Surrogate-model predictions

{"compound": "Ta2AlC (0001)/TiAl (101) stack", "method": "surrogate r2SCAN+rVV10", "work of separation [J/m²]": 4.64}